Estimates for ideal, clean interfaces

- P-3m1 Ti2O(01-11) on Pnma CaSnO3(010): ML-r²SCAN+rVV10 (remark: this method failed a lab check: work of separation) work of separation 3.77 J/m²
- P63/mmc TaS2(0001) on P4/nmm ZrSiSe(001): ML-r²SCAN+rVV10 work of separation 0.3 J/m²
- Cu3Au-type PaIr3 (111)/cubic V3Ge (100) junction: ML-r²SCAN+rVV10 work of separation 4.33 J/m²
- P3121 GeO2(10-11) on I4/mmm Sr4P2O(001): ML-r²SCAN+rVV10 work of separation 1.85 J/m²
- Sr (111)/ZrSi (111) stack: ML-r²SCAN+rVV10 (remark: this method has passed no lab check, and failed one on pairs that react) work of separation 1.56 J/m²
- P63/mmc Nd(0001) on Pnnm RuAs2(001): ML-r²SCAN+rVV10 (remark: this method failed a lab check: work of separation) work of separation 3.27 J/m²
- cubic FeSi (110)/monoclinic HfS3 (001) junction: ML-r²SCAN+rVV10 work of separation 0.97 J/m²
- cubic TiN (100)/rock-salt NdS (100) junction: ML-r²SCAN+rVV10 work of separation 1.13 J/m²
- fcc Au (111)/β-Ba2TiO4 (001) junction: ML-r²SCAN+rVV10 (remark: this method failed a lab check: work of separation) work of separation 0.7 J/m²
- Li (110)/RuB2 (110) stack: ML-r²SCAN+rVV10 (remark: this method has passed no lab check, and failed one on pairs that react) work of separation 2.72 J/m²
- cubic LaCd (110)/cubic V3Si (110) junction: ML-r²SCAN+rVV10 work of separation 2.77 J/m²
- Fd-3m NdPt2(111) on Fm-3m Rh(111): ML-r²SCAN+rVV10 work of separation 4.1 J/m²